{"formula": "silver niobate/SrHf0.75Zr0.25O3 heterostructure on BiAl0.25Sc0.75O3(001)", "xc": "an ML model of a dielectric-dependent hybrid + spin-orbit coupling", "remark": "this method failed a lab check", "conduction band offset ΔE_c (positive if lower in AgNbO3) [eV]": 2.75}
{"formula": "β-Ga2O3/β-AlGa0.75In0.25O3 heterostructure on β-AlGaO3(010)", "xc": "an ML model of a dielectric-dependent hybrid + spin-orbit coupling", "remark": "this method failed a lab check", "conduction band offset ΔE_c (positive if lower in β-Ga2O3) [eV]": 0.61}